Calculated results with some random noise added

C on O's site next to interstitial Cu in α-Al2O3 (R-3c) was studied in approximate HSE06 (remark: a level of C_O–Cu_i may be missing), where its acceptor level (0/-1) below Ec equals 3.01 eV. Within approximate HSE06, a complex of O-site C and Hf-site W in Hf1 O4 Zr1 (Pc, No. 7) (ordered arrangement of the alloy atoms) is found to have a double acceptor level (-1/-2) below Ec of 0.71 eV.